- amorphous SiO2/HfO2 with a mixed-oxide dipole layer (75% U, 25% Nb): ML-DFT (r2SCAN) (remark: a learned potential made the glass; this method failed a lab check; the HfO2 is largely crystalline) threshold shift -0.248 V
- amorphous Ge–Si–Pb–B–O (19.5 at.% Ge, 8.5 at.% Si, 5 at.% Pb, 2.5 at.% B and 64.6 at.% O): ML-DFT (r2SCAN) (remark: a learned potential made the glass) static dielectric constant 6.91
- TaPt3 on GaSb(110): ML-DFT (r2SCAN) interface energy 0.59 J/m²
- amorphous SiSbTeS (atomic ratio Si:Sb:Te:S = 54:8:31:7): ML-r2SCAN with HSE06's shift (remark: a learned potential made the glass; this method failed a lab check) estimated Tauc gap 1.01 eV
- Bi12GeO20 (110)/ZnSnP2 (110): ML-r2SCAN+rVV10 with HSE06 band edges valence offset (film less substrate) -1.54 eV
- Zr3Y in contact with a-SiO2: ML-DFT (r2SCAN) (remark: a learned potential made the glass; this method failed a lab check) effective work function 3.35 eV
- Sc2Pt2O7 (110) surface [Fd-3m, #227]: ML-DFT (r2SCAN) ionization energy 5.49 eV
- C2/m Ni3Sn4(100) on Cmce P(010): ML-r2SCAN+rVV10 with HSE06 band edges (remark: this method failed a lab check) electron barrier 0.28 eV
- LaCu4Al8 [I4/mmm, #139], neutral Al vacancy defect, Al-rich chemical potentials: ML-DFT (r2SCAN) defect formation energy 0.71 eV
- La6YScCu2Se14 [I4mm, #107]: ML-r2SCAN+rVV10 energy of formation -1.89 eV/atom
- amorphous As27Te67Se6: ML-r2SCAN+D3 (remark: a learned potential made the glass) estimated gap without tail states 0.97 eV
- MgTe/Hg0.3125Cd0.6875S0.0625Te0.9375 heterojunction grown on CdTe(001): ML-HSE06 + spin-orbit coupling (remark: this method failed a lab check) electron barrier from the first layer into the second -1.49 eV